Estimated by a model fitted to DFT

Task: estimate the estimated r²SCAN+rVV10 result for Pm-3m VTc(111) on Pbca HfO2(010) (remark: this method failed a lab check: work of separation).
Answer: work of separation (WoS) 2.59 J m-2

Task: estimate the estimated r²SCAN+rVV10 result for C2/m SrBi2O4(100) on F-43m CdSe(110).
Answer: work of separation (WoS) 0.43 J m-2

Q: What does estimated r²SCAN+rVV10 give for C2/c Nb2O5(100) on Pnma PbBr2(001)?
A: The work of separation (WoS) is 0.38 J m-2.

Task: estimate the estimated r²SCAN+rVV10 result for a P6₃/mmc Ta₃AlC₂(0001)/P6₃/mmc BaAgSb(0001) junction (remark: this method failed a lab check: work of separation).
Answer: work of separation (WoS) 0.78 J m-2

Q: What does estimated r²SCAN+rVV10 give for a P6₃/mmc AuSn(101̄0)/Pnma PtGe(101) junction?
A: The work of separation (WoS) is 1.54 J m-2.

Task: estimate the estimated r²SCAN+rVV10 result for Au(111) on C-ended Ti3AlC(001) (antiperovskite structure) (remark: this method has passed no lab check, and failed one on pairs that react).
Answer: interfacial cleavage energy 2.57 J m-2

Task: estimate the estimated r²SCAN+rVV10 result for I-42d ZnSiAs2(110) on Fm-3m CeO2(110).
Answer: work of separation (WoS) 1.65 J m-2

Q: What does estimated r²SCAN+rVV10 give for the AgMg(110)–RhSi(001) interface (remark: this method has passed no lab check, and failed one on pairs that react)?
A: The interfacial cleavage energy is 2.4 J m-2.

Q: What does estimated r²SCAN+rVV10 give for a P6₃/mmc Ru(0001)/Immm Li₂PdO₂(001) junction (remark: this method failed a lab check: work of separation)?
A: The work of separation (WoS) is 1.27 J m-2.

Q: What does estimated r²SCAN+rVV10 give for a P1̄ Nb₂Se₉(010)/C2/m Ga₂O₃(100) junction?
A: The work of separation (WoS) is 0.28 J m-2.

Q: What does estimated r²SCAN+rVV10 give for P63/mmc TaS2(0001) on Cmc21 WP2(111)?
A: The work of separation (WoS) is 1.07 J m-2.

Task: estimate the estimated r²SCAN+rVV10 result for an Im3̄m Nb(110)/Pnma SnSe(100) junction (remark: this method failed a lab check: work of separation).
Answer: work of separation (WoS) 2.24 J m-2

Q: What does estimated r²SCAN+rVV10 give for a Pa3̄ PdAs₂(100)/F4̄3m TiNiSn(100) junction (remark: this method failed a lab check: work of separation)?
A: The work of separation (WoS) is 2.64 J m-2.

Task: estimate the estimated r²SCAN+rVV10 result for a P6₃/mmc MnBi(101̄0)/Pnnm PtGe₂(101) junction.
Answer: work of separation (WoS) 1.5 J m-2

Task: estimate the estimated r²SCAN+rVV10 result for an I4/mmm TiH₂(101)/I4/mmm Sr₂TiO₄(001) junction (remark: this method failed a lab check: work of separation).
Answer: work of separation (WoS) 0.9 J m-2

Q: What does estimated r²SCAN+rVV10 give for a Fm3̄m Co₂FeAl(111)/Pnma NiGe(011) junction?
A: The work of separation (WoS) is 3.42 J m-2.

Task: estimate the estimated r²SCAN+rVV10 result for a Pm3̄m YAg(111)/P6₃/mmc Cd(0001) junction.
Answer: work of separation (WoS) 1.95 J m-2

Q: What does estimated r²SCAN+rVV10 give for a Pnma Pt₃Ge₂(100)/Fm3̄m Ca(111) junction?
A: The work of separation (WoS) is 3.2 J m-2.

Q: What does estimated r²SCAN+rVV10 give for a P3₁12 V₆C₅(0001)/P6/mmm ZrB₂(101̄1) junction?
A: The work of separation (WoS) is 4.19 J m-2.

Q: What does estimated r²SCAN+rVV10 give for P-6m2 WN(0001) on Pm-3m TbZn(110)?
A: The work of separation (WoS) is 4.36 J m-2.

Q: What does estimated r²SCAN+rVV10 give for a Fddd SrN₆(001)/Pca2₁ PtGeSe(100) junction?
A: The work of separation (WoS) is 0.56 J m-2.

Task: estimate the estimated r²SCAN+rVV10 result for Cmcm CaTi2O4(001) on Pnnm CuSe2(001).
Answer: work of separation (WoS) 1.69 J m-2

Q: What does estimated r²SCAN+rVV10 give for a Fm3̄m GeTe(110)/P4̄m2 AlInAs₂(112) [zincblende (110)] junction?
A: The work of separation (WoS) is 0.77 J m-2.

Q: What does estimated r²SCAN+rVV10 give for an I4̄2m Cu₂ZnGeSe₄(101)/Ibam Ba₂ZnSb₂(110) junction?
A: The work of separation (WoS) is 1.01 J m-2.

Task: estimate the estimated r²SCAN+rVV10 result for an I4/mcm CuAl₂(110)/Cmc2₁ Mg₂PN₃(100) junction (remark: this method failed a lab check: work of separation).
Answer: work of separation (WoS) 1.7 J m-2

Task: estimate the estimated r²SCAN+rVV10 result for F-43m BAs(110) on P21/m TiS3(001).
Answer: work of separation (WoS) 1.12 J m-2

Q: What does estimated r²SCAN+rVV10 give for a Pm3̄m TmIn₃(110)/Pm3̄m VRh₃(110) junction?
A: The work of separation (WoS) is 3.94 J m-2.

Q: What does estimated r²SCAN+rVV10 give for a Pnma SrCaSi(100)/Pmc2₁ AlGaN₂(110) [wurtzite (10-10)] junction?
A: The work of separation (WoS) is 1.67 J m-2.

Task: estimate the estimated r²SCAN+rVV10 result for Pm-3n Nb3Ge(111) on Fm-3m La(111).
Answer: work of separation (WoS) 2.83 J m-2

Task: estimate the estimated r²SCAN+rVV10 result for a Fm3̄m YSb(100)/F4̄3m SiC(110) junction (remark: this method failed a lab check: work of separation).
Answer: work of separation (WoS) 1.94 J m-2

Task: estimate the estimated r²SCAN+rVV10 result for a Fd3̄m YNi₂(100)/I4̄3d Sc₄C₃(100) junction (remark: this method failed a lab check: work of separation).
Answer: work of separation (WoS) 3.18 J m-2

Q: What does estimated r²SCAN+rVV10 give for Cmcm HfTe5(010) on R-3m RbHoS2(0001) (remark: this method failed a lab check: work of separation)?
A: The work of separation (WoS) is 0.33 J m-2.